compound, space group, system, functional, remark, result
C6H8N10S2Zn, P-1, (-113) surface, ML-DFT-r2SCAN, -, ionization potential (IP) 6.22 eV
CoGeTe, Pbca, "N replacing Te (NTe), in the growth limit that most favours this defect", ML-r2SCAN with HSE06 band edges, further charges may be stable, ΔHf (EF = E_VBM + Eg/2) 4.79 eV
Au2Al3(001) surface, P4/nmm, -, ML-r2SCAN+rVV10, -, work function Φ 4.54 eV
yttrium vanadate (YVO4), P2/c, "Y interstitial (Y_i), in the growth limit that most favours this defect", ML-r2SCAN with HSE06 band edges, further charges may be stable, ΔHf (EF = E_VBM + Eg/2) 2.70 eV